Machine-learning estimates for possibly hypothetical materials (not calculations).

Q: What does ML-r²SCAN give for Y4Hf4N7 in P-3m1?
A: The elastic constant C11 is 389 GPa.

Q: What does ML-r²SCAN+rVV10 give for RuS3Ti in #12?
A: The elastic constant C11 is 176 GPa.

Task: estimate the ML-r²SCAN result for Ga2TiY in #127.
Answer: elastic constant C11 141 GPa

Task: estimate the ML-r²SCAN result for Cu2Na2S8Zr3 in #12.
Answer: elastic constant C11 86 GPa

Task: estimate the ML-r²SCAN result for Ti19Nb2Ga3Te3 in R3.
Answer: elastic constant C11 196 GPa

Task: estimate the ML-r²SCAN result for ScCo2Ge2 in Amm2.
Answer: elastic constant C11 238 GPa

Task: estimate the ML-r²SCAN result for Ir6O6PtTaTh2 in #156.
Answer: elastic constant C11 397 GPa

Q: What does ML-r²SCAN give for BaCuPPt in #129?
A: The elastic constant C11 is 137 GPa.

Task: estimate the ML-r²SCAN result for GaLa2Sb4 in #115.
Answer: elastic constant C11 103 GPa

Task: estimate the ML-r²SCAN+U result for Mn2Co3Cu3NiF18 in Ima2.
Answer: elastic constant C11 141 GPa

Q: What does ML-r²SCAN give for O16Rh3Sr8V in #121?
A: The elastic constant C11 is 234 GPa.

Task: estimate the ML-r²SCAN result for C11H13NO4 in Cmm2.
Answer: elastic constant C11 26 GPa

Task: estimate the ML-r²SCAN result for BaO6Sr2Ta in #14.
Answer: elastic constant C11 148 GPa

Task: estimate the ML-r²SCAN result for AsBa2Ga7 in #115.
Answer: elastic constant C11 85 GPa

Q: What does ML-r²SCAN give for As3NpZn3 in #148?
A: The elastic constant C11 is 120 GPa.

Q: What does ML-r²SCAN+rVV10 give for CsRbZn2Br3Cl3 in P21?
A: The elastic constant C11 is 25 GPa.

Task: estimate the ML-r²SCAN result for Sb2U in #129.
Answer: elastic constant C11 123 GPa

Task: estimate the ML-r²SCAN result for GeNi2P in #57.
Answer: elastic constant C11 234 GPa

Q: What does ML-r²SCAN give for AsLa6Mo4Rh in #128?
A: The elastic constant C11 is 125 GPa.

Task: estimate the ML-r²SCAN result for Ga5In4Ni in #123.
Answer: elastic constant C11 81 GPa

Task: estimate the ML-r²SCAN+rVV10 result for Mg7Be4Sn8As18N7 in Cc.
Answer: elastic constant C11 116 GPa

Task: estimate the ML-r²SCAN result for Ho3SbO3 in C2/m.
Answer: elastic constant C11 185 GPa

Task: estimate the ML-r²SCAN result for In2Mg3P4 in #15.
Answer: elastic constant C11 99 GPa

Q: What does ML-r²SCAN give for HfN3Sc3 in #217?
A: The elastic constant C11 is 340 GPa.